# Output of a DFT surrogate for real and hypothetical materials (not simulated directly)

At the ML-r2SCAN level, the (110) surface of MgCd2TeO6 (P21/c) shows an E_vac − E_VBM of 6.2 eV.